Properties predicted by machine learning (not first-principles results):

With ML-BEEF-vdW, on RPBE's structures, we obtain for the (01-11) facet of BaFe<sub>2</sub> intermetallic (P-3m1, #164) a BEEF-vdW-computed energy of adsorption for CO of -1.5 eV.